# Estimates from a network trained on simulations (not simulated directly)

## Rb2ZnTe2 (P42/mcm, no. 132)
ML-r2SCAN+rVV10 results
Young's modulus of elasticity: 21.4 GPa

## La6Zr6Se2S4O15 (Pca21)
ML-r2SCAN+rVV10 results
Young's modulus of elasticity: 135 GPa

## HfYMoO6 (P-31c)
ML-r2SCAN+U results
Young's modulus of elasticity: 205 GPa

## Zr4ScC3 (P63/mmc)
ML-r²SCAN results
Young's modulus of elasticity: 197 GPa

## ZnIn2SnAs4 (I-4, no. 82)
ML-r2SCAN+rVV10 results
Young's modulus of elasticity: 81 GPa

## WFeSi2 (P4/mmm, no. 123)
ML-r²SCAN results
Young's modulus of elasticity: 346 GPa

## TlScCF2 (P3m1, no. 156)
ML-r²SCAN results
Young's modulus of elasticity: 98 GPa

## Mg4ZnPt6Au (Cm)
ML-r²SCAN results
Young's modulus of elasticity: 166 GPa

## Sr2Cu(NbO4)2 (C2/m, no. 12)
ML-r²SCAN results
Young's modulus of elasticity: 119 GPa

## Mg2ZnCdCo2S6 (Imm2)
ML-r2SCAN+rVV10 results
Young's modulus of elasticity: 66 GPa

## Pt3Zn10 (I-42m, no. 121)
ML-r²SCAN results
Young's modulus of elasticity: 138 GPa

## Sr2MgPt7P3 (Immm, no. 71)
ML-r²SCAN results
Young's modulus of elasticity: 138 GPa

## PaPt2Sn (Amm2, no. 38)
ML-r²SCAN results
Young's modulus of elasticity: 88 GPa

## Ta44MnB90 (C2/m, no. 12)
ML-r²SCAN results
Young's modulus of elasticity: 528 GPa

## Nb2FeC6 (P42/mnm, no. 136)
ML-r2SCAN+U results
Young's modulus of elasticity: 349 GPa

## bromide sodalite Na4Al3Si3O12Br
ML-r²SCAN results
Young's modulus of elasticity: 74 GPa

## Nb5Zn16Pt24 (Pmm2, no. 25)
ML-r²SCAN results
Young's modulus of elasticity: 194 GPa

## YCo8SnPt4 (P21/m, no. 11)
ML-r²SCAN results
Young's modulus of elasticity: 165 GPa

## TaNb7Au4N4 (P-4m2, no. 115)
ML-GGA-PBEsol results
Young's modulus of elasticity: 229 GPa

## Ge4Fe2O (Fd-3m, no. 227)
ML-r²SCAN results
Young's modulus of elasticity: 112 GPa

## Hf2Zr2Co2In5 (Pbam)
ML-r²SCAN results
Young's modulus of elasticity: 153 GPa

## Y9Zn2In2Ge4Mo4 (Cm, no. 8)
ML-r²SCAN results
Young's modulus of elasticity: 118 GPa

## Co4O3 (P2/m, no. 10)
ML-r²SCAN results
Young's modulus of elasticity: 173 GPa

## Sc10In3Se8S3 (P63/mmc, no. 194)
ML-r²SCAN results
Young's modulus of elasticity: 104 GPa